Output of a DFT surrogate for known or invented materials (not first-principles results)

ML-r2SCAN gives FrSr(N3)3 (C2/c) an ε(0) of 7.1.
ML-r2SCAN with HSE06 band edges predicts that a Li atom occupying a Hg lattice site in orthorhombic HgCu2SiSe4 (Pmn21) (remark: further charges may be stable) has an acceptor level (1−/0) above Ev of 0.04 eV.
ML-r2SCAN+rVV10 with HSE06 band edges predicts that Re (0001) on MgTiO3 (10−14) (ilmenite type) has a ΦBn of 1.12 eV.
ML-r2SCAN with hybrid band edges predicts that the Ca0.9Si0.1O1.1/InP interface (remark: a learned potential made the glass; this method failed a lab check) has a ΔEc (barrier for electrons) of 2.26 eV.